Estimates, from a fitted model

# ML-estimated band gap [eV]; ML-estimated thermal conductivity [W/(m K)]; ML-estimated Debye temperature θ_D [K]; ML-estimated linear thermal expansion coefficient [10⁻⁶/K]
Se2TlY: 1.54, 1.19, 194, 15.7
SnAl₃Rb₅Br₃F₁₅: 5.25, 1.19, 264, 24.6
C₀.₉₆O₀.₀₄: 2.15, 121, 955, 7.9
ScCeSe₃: 1.03, 1.13, 256, 13.0
CdSe₀.₉₈O₀.₀₂: 1.69, 4.66, 180, 3.6
Lu0.4Dy0.6VO4: 3.63, 6.6, 408, 4.6
Mn₂O₉Ti₃: 1.83, 3.36, 585, 7.7
HgAgCuGeTe₄: 0.43, 0.94, 171, 8.4
V₆CaS₁₃: 0.51, 2.26, 336, 13.8
Ga₃NaK₄Si₇Se₂₁: 2.82, 0.81, 195, 18.1
Na₀.₂H₀.₈YTe₄O₁₀: 3.77, 1.07, 275, 16.5
Mg3Ta2Se9: 1.23, 1.19, 216, 13.8
AlAs₀.₅₉Sb₀.₄₁: 1.69, 24.6, 342, 4.2
ScTa₀.₀₄Nb₀.₉₆Pb₂O₆: 3.30, 1.55, 338, 5.9
Cd₃Cs₂Se₄: 2.66, 0.65, 148, 20.7
Y₂K₃P₃S₁₂: 3.05, 1.32, 234, 22.1
InSe0.4Te1.6: 0.98, 0.61, 160, 15.6
BaPd(ClO3)4: 2.71, 1.57, 210, 31.9
RbLaCuS3: 2.19, 1.02, 234, 19.0
Mg₀.₂₅Cd₀.₇₅Te: 1.92, 2.23, 164, 5.1
trititanium tetranitride (Ti₃N₄): 0.89, 7.1, 768, 8.9
InSmCa₂Se₅: 2.21, 0.91, 234, 13.1
Ta₂SrP₂O₁₁: 4.05, 2.46, 420, 5.6
RbY₀.₅Nd₀.₅Te₂: 2.23, 1.29, 177, 18.2
dicalcium diarsenate (Ca₂As₂O₇): 5.12, 3.92, 461, 7.1
Sr₀.₀₀₁Ga₀.₉₉₉N [P6₃mc]: 3.41, 155, 633, 3.6
Ag₂TiRb₂Se₄ [P4₂/mcm]: 1.90, 0.60, 166, 22.5
AsRuO₄: 1.24, 9.9, 432, 7.4
Ti₈Ni₅Mn₂O₂₂F₂: 2.22, 2.82, 573, 8.9
RhHoS₃: 1.09, 3.04, 324, 10.2
PH₁₀C₃I: 4.94, 2.20, 202, 31.6
Eu₃Sb₃H₂O₁₃: 3.36, 3.59, 412, 8.0